Estimates, from a fitted model

For each compound: ML-estimated energy gap [electron volts]; ML-estimated optical dielectric constant; ML-estimated Debye temperature [K]
ScP5Si3 | 1.11 12 469
BaBeO2 | 5.57 3.4 404
Cr3PdS7 | 0.79 12 334
Sb0.4V1.6O5 | 2.26 4.2 372
CdCu2Ge0.85Te0.15Se4 | 1.20 9 231
Cd5B3BrO9 | 3.30 3.4 328
SrYCuS3 (Pnma) | 2.55 5.7 307
SbH4NBr6 | 2.57 3.9 141
Ba2PbS5 | 1.97 5.7 203
Cs2SrSiSe5 | 2.66 4.4 148
Cd0.01Hg0.99S | 1.76 7.5 143
K2HfWO6 | 3.40 4.2 476
Ba3AuS4Cl | 2.18 4.8 192
CdTl0.6In0.4Br3 | 3.07 4.3 126
Hg3Bi2(SBr4)2 | 2.76 5.6 120
SnNb2S6 | 0.99 13 262
Na2In4GeAs2Se11 | 2.08 6.6 178
NbCu3Se3.96S0.04 | 2.19 6.4 237
Sr3Sc2Si3O12 | 5.96 3.2 625
Ge0.8OSn0.2 | 2.15 6.2 320
Li2ZnSi0.03Ge0.97 | 1.15 14 386
Cd0.1Ca0.9Se2 | 1.94 6.7 250
Ce2SiSO4 | 2.84 4.0 398
LiIn(PO3)4 | 5.98 2.5 469